Learned estimates of DFT results.

Calculations on interstitial Y in Y2Sc2SeS5 in C2/m with ML-DFT-HSE06 (remark: further charges may be stable) yield a (+/0) defect level above the top of the valence band of 1.55 eV.
With ML-r2SCAN+rVV10 with HSE06 band edges, we obtain for Ir(001) on LaPO4(010) (monazite structure) a Φ$_{Bn}$ of 4.26 eV.